Surrogate-model predictions

crystal; space group; system; functional; result
2H-WSe2; P6_3/mmc; As_Se–Cl_Se; ML-HSE; pairing energy (As_Se^1- + Cl_Se^1+ -> (As_Se-Cl_Se)^0, isolated defects minus complex) 0.51 eV
monoclinic ZrO2; P2_1/c; P_O–Cl_i; estimated HSE; pairing energy (EF at the CBM, isolated defects minus complex) 0.28 eV